Estimated by a model fitted to DFT

{"formula": "ScSe(100) on VTc(100)", "xc": "surrogate r2SCAN+rVV10", "interface separation energy [J/m^2]": 2.5}
{"formula": "Hf₂Ge(211) on PdGa(110)", "xc": "surrogate r2SCAN+rVV10", "interface separation energy [J/m^2]": 2.9}
{"formula": "cubic ZnS(110) on NdSF(001)", "xc": "surrogate r2SCAN+rVV10", "interface separation energy [J/m^2]": 0.4}
{"formula": "HfIr₃(110) on TiAl₃(112)", "xc": "surrogate r2SCAN+rVV10", "interface separation energy [J/m^2]": 5}